Estimates for ideal, clean interfaces

P63/mmc Ta4AlC3(0001) on Fm-3m SrO(100)
functional: ML-estimated r²SCAN+rVV10
remark: this method failed a lab check: work of separation
work per unit area to separate the interface into two free surfaces: 1.04 J m-2

trigonal Li2CeN2 (0001)/hexagonal MoTe2 (0001)
functional: ML-estimated r²SCAN+rVV10
work per unit area to separate the interface into two free surfaces: 0.47 J m-2

hexagonal Pd2Si (10-10)/rock-salt KI (110)
functional: ML-estimated r²SCAN+rVV10
remark: this method failed a lab check: work of separation
work per unit area to separate the interface into two free surfaces: 0.6 J m-2

hexagonal Ti2InN (0001)/c-BN (100)
functional: ML-estimated r²SCAN+rVV10
remark: this method failed a lab check: work of separation
work per unit area to separate the interface into two free surfaces: 5.47 J m-2

film of TiN (001) on Pd-terminated PdCoO2 (0001) (delafossite type)
functional: ML-estimated r²SCAN+rVV10
remark: this method has passed no lab check, and failed one on pairs that react
reversible work per unit area to separate the interface into two free surfaces: 3.11 J m-2

orthorhombic Ag3Sn (100)/phase III KNO3 (11-20)
functional: ML-estimated r²SCAN+rVV10
remark: this method failed a lab check: work of separation
work per unit area to separate the interface into two free surfaces: 0.39 J m-2

orthorhombic ScSi (010)/hexagonal MnSb (10-10)
functional: ML-estimated r²SCAN+rVV10
work per unit area to separate the interface into two free surfaces: 1.64 J m-2

β-W (110)/L12 Ni3Si (110)
functional: ML-estimated r²SCAN+rVV10
work per unit area to separate the interface into two free surfaces: 6.1 J m-2

C2/c Pd5B2(100) on P21/m Pt6Si5(001)
functional: ML-estimated r²SCAN+rVV10
work per unit area to separate the interface into two free surfaces: 3.34 J m-2

cubic Nb3Ge (110)/cubic GaAs (110)
functional: ML-estimated r²SCAN+rVV10
remark: this method failed a lab check: work of separation
work per unit area to separate the interface into two free surfaces: 2.97 J m-2

cubic RuAl (100)/tetragonal Ti5Si4 (001)
functional: ML-estimated r²SCAN+rVV10
work per unit area to separate the interface into two free surfaces: 6.33 J m-2

I-42d ZnSnSb2(110) on Pm-3m K3OI(110)
functional: ML-estimated r²SCAN+rVV10
work per unit area to separate the interface into two free surfaces: 0.32 J m-2